Estimates, from a fitted model

# ML-estimated thermal conductivity λ [W m⁻¹ K⁻¹]; ML-estimated linear thermal expansion coefficient [10⁻⁶/K]
Al4Se3 2.00 12.8
TlBrO4 (Pnma) 1.31 36.4
Er2Bi2Ga2Ge6O21 1.80 3.5
Zn4ErBi3O10 (Cm) 1.22 9.0
YbMg1.7Be0.3Bi2 2.17 14.7
SrSe2O5 1.67 20.4
CeRbGeSe4 0.82 18.2
LiBiI4 0.388 31.1
EuNd2S0.8Se3.2 (I-43d) 1.15 12.2
KAg5Te3 0.210 27.7
TiSiO4 6.1 4.9
Zr0.4Ti0.6C0.9 34.5 7.7
SiAg8O6 1.07 13.3
Ca0.83Sr0.17F2 (Fm-3m) 4.60 19.8
AgCr2S3Cl 1.16 10.1
Cs3Bi2I6Br3 0.201 35.2